1. Cu2MoO4 [Fddd], Ni interstitial (Ni(i)): an ML model of the study of a defect (r²SCAN, against HSE06's band edges) (remark: further charges may be stable) defect formation energy for a midgap Fermi level, minimized over the allowed atomic chemical potentials 2.62 eV
2. BaAlAsO [Cmcm]: ML-DFT-HSE06 (remark: without LO-TO splitting) ω_max(Γ) 734 cm^-1
3. SiIn2S4 [Fd-3m]: ML-DFT-r2SCAN bulk resistivity at room temperature 77 μΩ-cm
4. HfZr7O16 [P1]: ML-DFT-HSE06 predicted energy band gap 5.57 eV
5. platinum(II) sulfide [P42/m], Sb substituting for S (SbS), Δμ at the growth limit of lowest defect ΔH_f: ML-r²SCAN with HSE06 band edges (remark: further charges may be stable) ΔH_f (E_F = E_VBM + E_g/2) 1.54 eV
6. La3RhSn7 [P21/m], (50-2) surface: an ML model of the study of adsorption in HSE06 (starting from r²SCAN's structures) OH adsorption energy (HSE06) -1.23 eV
7. Pd2ZnIn8 [P4/mmm]: ML-DFT-r2SCAN predicted energy band gap 0.00 eV
8. Nb3Au/ZnO(000-1) interface: ML-r²SCAN with HSE06 band edges (remark: this method failed a lab check) n-type SBH 0.19 eV
9. SrGeO3/PbTiO3 on BaTi0.75Ge0.25O3(001): an ML model of a dielectric-dependent hybrid with spin–orbit coupling (remark: this method failed a lab check) ΔE_v (first layer relative to the second layer) -1.01 eV
10. BiZn2NbO6 [P-1]: ML-DFT-r2SCAN Tr(κ_L)/3 of the isotopically pure material at 300 K (BTE, r2SCAN functional) 1.86 W/m·K
11. Ca2ScRhO6 [P21/c], (100) surface: ML-DFT-PBEsol surface energy γ 1.31 J/m²
12. (Ta2O5)0.7(Y2O3)0.3 glass: ML-DFT-r2SCAN (remark: a learned potential made the glass) predicted gap with tail states 3.77 eV